- DyVO4 (Cmc21), neutral O vacancy, O-rich: ML-r²SCAN+U formation energy 3.4 eV
- P6₃/m Nb₃S₄(10-10) contact on F-43m CuI(110): ML-r²SCAN+rVV10 with HSE06 band edges (remark: this method failed a lab check) electron barrier height 1.3 eV